Machine-learning estimates, not calculations

Compound & Space group & Case & Method & Remark & Result \\
\hline
NiSi2 & Fm-3m & vacancy-mediated K_Si (V_Si partner), fluorite-type & ML-predicted r2SCAN & - & migration enthalpy 2.06 eV \\
diamond cubic Si & Fd-3m & 1NN complex of interstitial Fe with an extra Mn atom between lattice sites & estimated HSE06 & - & reaction energy gain for Fe_i(0) + Mn_i(0) → Fe_i–Mn_i(0) 0.57 eV \\
α-quartz SiO2 & - & Ca on the Si sublattice paired with Ge occupying one Si site at nearest-neighbour distance & ML-estimated HSE06 & - & binding energy at E_F = the conduction band's bottom -0.54 eV \\
HfZrO4 & Pc & B occupying one Zr site as a nearest neighbour of substitutional Te on the O site, an ordered alloy & ML-HSE06 & shallow levels aren't counted & ε(+5/+3) referenced to the valence band edge 1.5 eV \\
monoclinic ZrO2 & - & complex of the Ge_Zr substitutional defect and W substituting for Zr at nearest-neighbour separation & ML-HSE06 & shallow levels aren't counted & E_C − ε(-2/-3) 0.09 eV \\
ZnTe & F-43m & interstitial Ge [+2], zinc-blende & ML-predicted r2SCAN & - & diffusion barrier 0.9 eV \\
ZrSiO4 & I41/amd & Zn substituting for Zr beside substitutional Si on the O sublattice & surrogate HSE06 & shallow levels aren't counted & 0/-2 level, VBM-referenced 4.04 eV \\
crystalline InGaZnO4, with Ga and Zn ordered in rows & - & Re occupying one Zn site in the first coordination shell of the Ag_Zn substitutional defect & surrogate HSE06 & shallow levels aren't counted & transition level above valence band (+2/+1) 1.98 eV \\
periclase (MgO) & - & Zr-on-Mg substitution adjacent to interstitial Cu & ML-HSE06 & - & binding energy for Zr_Mg(+1) + Cu_i(+1) → Zr_Mg–Cu_i(+2) -0.09 eV \\
GaN & P63mc & Fe migration by the interstitial mechanism, wurtzite, charge 0 & ML-predicted HSE06 & - & migration enthalpy 0.96 eV \\
In0.5Ga0.5As, with In and Ga in alternate (001) planes (the real alloy is mostly random) & - & interstitial C atom directly beside Y occupying one In site & surrogate HSE06 & shallow levels aren't counted & energy of the +2/0 transition below the conduction band bottom 0.39 eV \\
Y3Al5O12 & Ia-3d & N migration by the interstitial mechanism, garnet, charge -3 & ML-predicted r2SCAN & - & hopping barrier for long-range diffusion 1.51 eV \\
zinc-blende InP & - & complex of Ga in place of one In atom and a vacant In site & surrogate HSE06 & - & binding energy of the neutral pair 0.1 eV \\
Au & Fm-3m & Mg migration by the vacancy mechanism, fcc, on Au's site, paired with a vacancy of Au & surrogate r2SCAN & - & migration barrier 0.61 eV \\
CoSi2 & Fm-3m & aluminum migration by the vacancy mechanism, fluorite-type, on Si's site, paired with a vacancy of Si & estimated r2SCAN & - & kinetic barrier to long-range diffusion 2.21 eV \\
monoclinic HfO2 & - & +4 state of Mn interstitial & estimated HSE06 & - & energy barrier for diffusion (excluding formation) 2.74 eV \\
4H-SiC & - & Sn atom at an interstitial site in the +4 charge state & surrogate r2SCAN & - & migration barrier 3.67 eV \\
HfSiO4 & I41/amd & single Sn atom replacing Si paired with Be occupying one Si site at nearest-neighbour distance & estimated HSE06 & - & binding energy of the 0 complex 0.45 eV \\
wurtzite AlN & - & nearest-neighbor pair of a H atom at an interstitial site and Cd at an Al site & surrogate HSE06 & shallow levels aren't counted & 0/-2 level relative to the VBM 4.01 eV \\
diamond-cubic Ge & - & C_Ge-Re_Ge pair & ML-HSE06 & - & binding energy (positive if they attract) (between neutral defects) 0.45 eV \\
tetragonal SrTiO3 & I4/mcm & Mg_Sr substitutional defect as a nearest neighbour of the N_O substitutional defect & ML-predicted HSE06 & shallow levels aren't counted & transition level above valence band (+2/-1) 1.71 eV \\
zinc-blende GaSb & - & nearest-neighbor pair of substitutional titanium on the gallium sublattice and hafnium substituting for gallium & ML-HSE06 & shallow levels aren't counted & E(+2/0) − E_VBM 0.69 eV \\
β-Si3N4 & - & complex of a Mg_Si substitution and P at a N site & ML-predicted HSE06 & shallow levels aren't counted & thermodynamic 0/-1 level above the valence band 2.13 eV \\
rutile TiO2 & - & Mn on the Ti site paired with a Ti vacancy, q = -1 & ML-estimated r2SCAN & - & activation energy for migration 2.06 eV \\
ZB GaAs & - & Be atom at an interstitial site beside substitutional Sc on the Ga sublattice & ML-HSE06 & - & stabilization energy of the pair in Sc_Ga(0) + Be_i(0) → Sc_Ga–Be_i(0) 0.27 eV \\
alpha-Al2O3 & - & substitutional Sr on the Al sublattice beside Cl on the O site & surrogate HSE06 & - & complex binding energy, Cl_O(+1) + Sr_Al(0) → Cl_O–Sr_Al(+1) 0.92 eV \\
GaP & F-43m & manganese migration by the interstitial mechanism, zinc-blende, charge +1 & estimated r2SCAN & - & hopping barrier for long-range diffusion 0.56 eV \\
C & - & 0 state of interstitial Ga atoms, diamond-cubic & ML-predicted r2SCAN & - & diffusion barrier 3.11 eV \\
β-Ga2O3 & - & I substituting for O paired with a Fe_i interstitial & estimated HSE06 & - & charge-neutral pair binding energy 0.12 eV \\
zinc-blende CdTe & - & complex of substitutional Cl on the Te sublattice and substitutional Li on the Cd sublattice & ML-HSE06 & - & binding energy in the neutral charge state 2.17 eV \\
bulk 2H-MoS2 & - & single P atom replacing S adjacent to one Se atom in place of a host S atom & ML-predicted HSE06 & - & binding energy (positive if they attract) (Fermi level at mid-gap) -0.04 eV \\
SnO2 & - & -4 state of Fe on Sn moving with a neighbouring V_Sn, rutile & ML-predicted HSE06 & - & energy barrier for diffusion (excluding formation) 2.5 eV \\